README: all listed values are machine-learned estimates of what the stated method would give and should not be cited as calculations or measurements. Some random noise has been added.

Turning to B-terminated YB$_2$(0001) coated with NiAl(110), with 11.7 atoms/nm² of nitrogen at the boundary (remark: not checked against measurements), the ML-DFT (r2SCAN) work of separation (relaxed, with the impurity staying on whichever surface gives the lower energy) amounts to 1.1 J/m^2.
The ML-hybrid DFT (HSE06) interstitial-to-cluster binding energy for aluminum at an interstitial site attached to a single Ga3V defect in silicon-I (remark: all defects neutral) is 3.6 eV.
The entry for the S_i defect trapped by a vacancy decorated with two Se on adjacent substitutional sites in diamond cubic elemental silicon records the ML-hybrid DFT (HSE06) neutral-interstitial binding energy as about 3.9 eV.
In this work, the segregation energy (dopant energy at the best interface site minus that inside the semiconductor) for arsenic on a host lattice site at the junction of TaC and Si(100) (remark: an idealized interface) at the ML-DFT (r2SCAN) level is -0.86 eV.
Modelling a vacancy with two S and two C on neighbouring lattice sites in Ge with ML-hybrid DFT (HSE06), one finds that the total binding energy (energy released on assembling the neutral cluster from isolated neutral defects) is 5.1 eV.
